Surrogate-model predictions

## LaInO3(100) (orthorhombic perovskite structure)/Ta(110) interface
ML-r²SCAN+rVV10 results
remark: this method failed a lab check: a work of adhesion's change between two substrates
work of separation: 3.19 J m-2

## Nb(110) [Im-3m]/CaIn2P2(0001) [P63/mmc] interface
ML-r²SCAN+rVV10 results
remark: this method failed a lab check: work of separation
work of separation: 2.42 J m-2

## Ag(100) [Fm-3m]/LaMg3(111) [Fm-3m] interface
ML-r²SCAN+rVV10 results
work of separation: 1.96 J m-2

## ZrSi(010) [Cmcm]/KAuO2(010) [Pmmm] interface
ML-r²SCAN+rVV10 results
remark: this method failed a lab check: work of separation
work of separation: 0.29 J m-2

## Ca(111) [Fm-3m]/TiAl(101) [P4/mmm] interface
ML-r²SCAN+rVV10 results
work of separation: 1.96 J m-2

## Nb3S4(10-10) [P63/m]/MgPd(100) [Pm-3m] interface
ML-r²SCAN+rVV10 results
work of separation: 1.86 J m-2

## Ni3B(011) [Pnma]/Ba3SnO(100) [Pm-3m] interface
ML-r²SCAN+rVV10 results
work of separation: 2.32 J m-2

## R-3m RbHoSe2(10-11) on P-3m1 CaMg2Bi2(0001)
ML-r²SCAN+rVV10 results
work of separation: 0.51 J m-2